Machine-learning estimates, not calculations

The Fe_C substitutional defect paired with Bi on the Si sublattice at nearest-neighbour distance in 3C-SiC (F-43m) was studied in surrogate HSE06 (remark: shallow levels aren't counted), where its +2/+1 transition level relative to the CBM (downward) equals 1.49 eV.

Within ML-estimated r2SCAN, diffusing N interstitials carrying total charge +3 in HfO2 (polar orthorhombic) is found to have a hopping barrier for long-range diffusion of 0.9 eV.